{"compound": "Al₀.₃₁₂₅Ga₀.₆₈₇₅P/GaAs₀.₆₈₇₅Sb₀.₃₁₂₅ heterostructure on GaP(001)", "method": "ML-HSE06+SOC", "remark": "this method failed a lab check", "VBM of Al₀.₃₁₂₅Ga₀.₆₈₇₅P relative to GaAs₀.₆₈₇₅Sb₀.₃₁₂₅ [eV]": -1.41}
{"compound": "AlSb/In0.5Al0.5As0.625Sb0.375 on GaSb(001)", "method": "ML-HSE06+SOC", "remark": "this method failed a lab check", "VBM of AlSb relative to In₀.₅Al₀.₅As₀.₆₂₅Sb₀.₃₇₅ [eV]": 0.11}
{"compound": "Ge/AlP heterostructure on GaAs(110)", "method": "ML-HSE06+SOC", "remark": "this method failed a lab check", "VBM of Ge relative to AlP [eV]": 1.60}
{"compound": "In₀.₇₅Ga₀.₂₅As₀.₆₈₇₅P₀.₃₁₂₅/AlSb heterostructure on GaSb(001)", "method": "ML-HSE06+SOC", "remark": "this method failed a lab check", "VBM of In₀.₇₅Ga₀.₂₅As₀.₆₈₇₅P₀.₃₁₂₅ relative to AlSb [eV]": -0.16}
{"compound": "In₀.₃₁₂₅Ga₀.₆₈₇₅Sb/Al₀.₆₂₅Ga₀.₃₇₅Sb heterostructure on InP(110)", "method": "ML-HSE06+SOC", "remark": "this method failed a lab check", "VBM of In₀.₃₁₂₅Ga₀.₆₈₇₅Sb relative to Al₀.₆₂₅Ga₀.₃₇₅Sb [eV]": 0.40}
{"compound": "InAs/In₀.₅₆₂₅Ga₀.₄₃₇₅As₀.₆₂₅Sb₀.₃₇₅ heterostructure on GaSb(001)", "method": "ML-HSE06+SOC", "remark": "this method failed a lab check", "VBM of InAs relative to In₀.₅₆₂₅Ga₀.₄₃₇₅As₀.₆₂₅Sb₀.₃₇₅ [eV]": -0.31}
{"compound": "Al₀.₆₈₇₅Ga₀.₃₁₂₅P/In₀.₅Ga₀.₅P heterostructure on GaAs(001)", "method": "ML-HSE06+SOC", "remark": "this method failed a lab check", "VBM of Al₀.₆₈₇₅Ga₀.₃₁₂₅P relative to In₀.₅Ga₀.₅P [eV]": -0.22}
{"compound": "In₀.₇₅Al₀.₁₈₇₅Ga₀.₀₆₂₅As₀.₇₅Sb₀.₂₅/Hg₀.₆₈₇₅Mg₀.₃₁₂₅Se heterostructure on In₀.₄₃₇₅Ga₀.₅₆₂₅Sb(001)", "method": "ML-HSE06+SOC", "remark": "this method failed a lab check", "VBM of In₀.₇₅Al₀.₁₈₇₅Ga₀.₀₆₂₅As₀.₇₅Sb₀.₂₅ relative to Hg₀.₆₈₇₅Mg₀.₃₁₂₅Se [eV]": 0.58}
{"compound": "In₀.₀₆₂₅Al₀.₉₃₇₅As/Si₀.₂₅Ge₀.₇₅ heterostructure on Ge(001)", "method": "ML-HSE06+SOC", "remark": "this method failed a lab check", "VBM of In₀.₀₆₂₅Al₀.₉₃₇₅As relative to Si₀.₂₅Ge₀.₇₅ [eV]": -0.95}
{"compound": "AlAs/Al₀.₃₁₂₅Ga₀.₆₈₇₅P heterostructure on GaAs(001)", "method": "ML-HSE06+SOC", "remark": "this method failed a lab check", "VBM of AlAs relative to Al₀.₃₁₂₅Ga₀.₆₈₇₅P [eV]": -0.09}
{"compound": "Al₀.₁₈₇₅Ga₀.₈₁₂₅As/Al₀.₁₂₅Ga₀.₈₇₅As₀.₆₂₅Sb₀.₃₇₅ heterostructure on GaAs(001)", "method": "ML-HSE06+SOC", "remark": "this method failed a lab check", "VBM of Al₀.₁₈₇₅Ga₀.₈₁₂₅As relative to Al₀.₁₂₅Ga₀.₈₇₅As₀.₆₂₅Sb₀.₃₇₅ [eV]": -0.61}
{"compound": "In₀.₂₅Ga₀.₇₅As/In₀.₇₅Al₀.₂₅As heterostructure on InP(001)", "method": "ML-HSE06+SOC", "remark": "this method failed a lab check", "VBM of In₀.₂₅Ga₀.₇₅As relative to In₀.₇₅Al₀.₂₅As [eV]": 0.15}